Machine-learning estimates, not calculations

crystal; method; remark; ideal work of separation [J m⁻²]
ScPt₃(100) (Pm-3m) grown on FeAl₃Si₂(001) (Pbcn); ML-r²SCAN+rVV10; -; 4.86
SnSe(010) (Cmcm) grown on CdTe(100) (F-43m); ML-r²SCAN+rVV10; -; 0.39
AgBr(100) (Fm-3m) grown on Si₂N₂O(100) (Cmc2₁); ML-r²SCAN+rVV10; -; 0.96
Fm-3m CoSi2(111) on P-3m1 SrZn2As2(10-11); ML-r²SCAN+rVV10; this method failed a lab check: work of separation; 1.04
Pt(001)/Al-terminated Ti₃AlC₂(0001); ML-r²SCAN+rVV10; this method has passed no lab check, and failed one on pairs that react; 5.58
K(110) on Sc2O3(110) (bixbyite structure); ML-r²SCAN+rVV10; this method failed a lab check: a work of adhesion's change between two substrates; 0.58
TaN(11-20) (P-6m2) grown on YZn(110) (Pm-3m); ML-r²SCAN+rVV10; -; 4.05
Ti(0001) on B-ended TiB2(0001) (aluminium diboride structure); ML-r²SCAN+rVV10; this method has passed no lab check, and failed one on pairs that react; 8.33
Ni₃Sn₄(001) (C2/m) grown on Ir(111) (Fm-3m); ML-r²SCAN+rVV10; -; 3.53
P63/mmc Re(10-11) on P4/mbm Nb3Si2(100); ML-r²SCAN+rVV10; -; 4.81
MgTiO₃(0001) (R-3) grown on ZnV₂O₆(201) (C2/m); ML-r²SCAN+rVV10; -; 1.11
LiI(100) (Fm-3m) grown on WSe₂(0001) (P6₃/mmc); ML-r²SCAN+rVV10; -; 0.26
ScPd₃(110) (Pm-3m) grown on Mo₃Al₂C(110) (P4₁32); ML-r²SCAN+rVV10; -; 4.22
Y₂BiO₂(103) (I4/mmm) grown on TiAlN₂(001) (P4/mmm) [rock salt (100)]; ML-r²SCAN+rVV10; -; 1.5
Fm-3m KI(100) on R-3c InF3(10-14); ML-r²SCAN+rVV10; -; 0.71
Immm Nb3B4(001) on P-31m Li2ZrF6(10-11); ML-r²SCAN+rVV10; this method failed a lab check: work of separation; 0.47
Co₂MnSn(111) (Fm-3m) grown on Ni₃Si(110) (Pm-3m); ML-r²SCAN+rVV10; -; 4.82
PdSe₂(001) (Pbca) grown on KTaO₃(110) (Pm-3m); ML-r²SCAN+rVV10; -; 0.37
Nb₃B₂(100) (P4/mbm) grown on Pd₂Ge(10-10) (P-62m); ML-r²SCAN+rVV10; -; 3.6
Pb₃O₄(100) (Pbam) grown on BaTiO₃(110) (P4mm); ML-r²SCAN+rVV10; -; 1.16
Zr₅Te₆(10-10) (P-3m1) grown on YPO₄(100) (I4₁/amd); ML-r²SCAN+rVV10; this method failed a lab check: work of separation; 0.53
I41/amd Mo2N(001) on Fdd2 Ba3P4(110); ML-r²SCAN+rVV10; this method failed a lab check: work of separation; 1.43
ZnS(111)A (F-43m) grown on RbLaSe₂(0001) (R-3m); ML-r²SCAN+rVV10; -; 0.21
BaAg₂(011) (Imma) grown on Ti₃SiC₂(0001) (P6₃/mmc); ML-r²SCAN+rVV10; -; 2.1